Values estimated by a neural network for materials that may not exist.

Calculations on the Y-Ni-Pt compound Y₄NiPt₃ (Pmmm) with ML-r2SCAN yield a Poisson coefficient of 0.343.

Calculations on the gallium tungsten chromium oxide GaWCrO₆ (Pc) with ML-r²SCAN+U yield a T_D derived from the average phonon frequency of 777 K.

With ML-r²SCAN+rVV10 shifted to the HSE06 gap, we obtain for the zinc yttrium indium sulfide ZnYInS₃ (P2₁/m) a refractive index n (λ → ∞) of 2.56.

With ML-r²SCAN+rVV10, we obtain for Na₉Pa₃Sn₆Ge₃Se₄S₁₈ (P-1) an energy of the next conduction band above the lowest one of 0.05 eV.

With ML-HSE06, we obtain for Na2C2 (Pbam) a birefringence δ of 0.117.

With ML-r²SCAN shifted to the HSE06 gap, we obtain for the rubidium sodium yttrium oxide Rb₂NaY₃O₁₂ (R-3m) a refractive index at 589 nm (E ⊥ c) of 1.72.

With ML-r²SCAN+rVV10, we obtain for OsI3F (Pmma) an E_coh (SOC) of 2.96 eV per atom.

With ML-r²SCAN+rVV10 shifted to the HSE06 gap, we obtain for the potassium lithium indium arsenide K₂LiInAs₂ (Ibam) a photon energy at which the direct absorption coefficient reaches 1 μm⁻¹ of 1.67 eV.

Calculations on the Sc-Ti-Ga-Co compound ScTi₃Ga₄Co₄ (Cccm) with ML-r2SCAN yield a vibrational free energy at 600 K of -132 meV atom⁻¹.

With ML-r2SCAN, we obtain for the Y-Zn-Au compound Y₅Zn₄Au (P4/mmm) an elastic stiffness C66 of 48.9 GPa.

Calculations on the scandium copper gallium germanide ScCuGaGe₃ (Amm2) with ML-r2SCAN yield a ħω of the lowest plasmon of 16.0 eV.

With ML-r²SCAN+rVV10, we obtain for Pm-3m VRh3(111) on Fd-3m YPt2(111) a contact potential difference of 0.84 eV.

Calculations on Ag₂ZnGeSe₄ (Pmn2₁) with ML-r2SCAN yield an estimated minimum direct band gap of 0.47 eV.

Calculations on the Y-In-Sn compound YIn₂Sn (I-4m2) with ML-r2SCAN yield a lowest Drude plasma frequency of 5.21 eV.

Calculations on the Sr-Au-Zn compound SrAuZn (Pnma) with ML-r2SCAN yield a total magnetic moment per atom of 0.000 Bohr magnetons per atom.

With ML-r²SCAN+rVV10, we obtain for CuBSe2 (Pna21) an ω_max of 631 cm-1.

With ML-r2SCAN, we obtain for the La-Pd-Cu-Sn compound La₂Pd₆CuSn (C2/m) an ε″ (interband, 3 eV) of 11.9.

With ML-r2SCAN, we obtain for the La-Ga-Pt-Bi compound La₂GaPt₄Bi₃ (P-4m2) an energy of formation including the spin-orbit interaction of -0.70 eV per atom.

Calculations on Sn₈GeTe₉S₉ (P-4) with ML-r²SCAN+rVV10 and r²SCAN yield a mean polar LO phonon energy of 21.1 meV.

Calculations on the hafnium titanium nickel antimonide Hf₈Ti₂NiSb₅ (I422) with ML-r2SCAN yield a cohesive energy per atom of 5.46 eV per atom.

Calculations on RhCu12Au3 (P4/mmm) with ML-r2SCAN yield a lowest Drude plasma frequency of 5.42 eV.

With ML-r2SCAN, we obtain for the Sr-La compound Sr₂La₇ (P-31m) a B/G of 1.56.

With ML-r²SCAN+rVV10, we obtain for AgAlSnSe4 (I-4) a shear sound velocity of 1.77 km/s.

Calculations on LiMgAlS3 (P-31m) (at 300 K) with ML-r²SCAN+rVV10 yield a median lifetime of the phonons responsible for heat conduction of 2.95 ps.